## zirconium–cadmium sulfide (101̄0) interface
ML-r2SCAN with HSE06 band edges results
remark: this method failed a lab check
electron barrier: -0.02 eV

## Cmcm AgCuS(110) on P4/nmm SnO(001)
ML-r2SCAN+rVV10 with HSE06 band edges results
valence offset (film less substrate): -0.04 eV